Calculated results with some random noise added

rutile SnO2, nearest-neighbor pair of N at an O site and substitutional F on the O sublattice
functional: approximate HSE06
position of the +1/0 level above the VBM: 1.99 eV

monoclinic HfO2, Nb on Hf's site next to interstitial N
functional: approximate HSE06
remark: Nb_Hf–N_i(-2) can rearrange into a lower defect; Nb_Hf–N_i(-3) can rearrange into a lower defect; Nb_Hf–N_i can rearrange into a lower defect
transition level above valence band (-2/-3): 4.83 eV

wurtzite GaN, 1NN complex of a single F interstitial with substitutional Mg on the Ga site
functional: approximate HSE06
remark: Mg_Ga–F_i can rearrange into a lower defect
E(-1/-2) − E_VBM: 1.98 eV

HfZrO4 in Pc, substitutional Y on the Hf sublattice beside Sr at a Hf site, an ordered alloy
functional: approximate HSE06
remark: the host may rearrange around Sr_Hf–Y_Hf(+1)
transition level for +1/0 relative to the VBM: 0.43 eV

4H-SiC, As_Si-F_C complex
functional: approximate HSE06
+1/0 level, VBM-referenced: 2.37 eV

α-quartz SiO2, nearest-neighbour configuration of an empty Si lattice site and Li at an interstitial site
functional: approximate HSE06
remark: the host may rearrange around v_Si–Li_i(0); the host may rearrange around v_Si–Li_i(-1)
ε(0/-1) referenced to the valence band edge: 3.23 eV

zinc-blende GaAs, H interstitial and the V_As defect side by side
functional: approximate HSE06
remark: v_As–H_i(-2) can rearrange into a lower defect; v_As–H_i can rearrange into a lower defect
transition level above valence band (0/-2): 0.76 eV

cubic BN, 1NN complex of the Mg_B substitutional defect with an extra H atom between lattice sites
functional: approximate HSE06
ε(+1/0) above the valence band maximum: 0.21 eV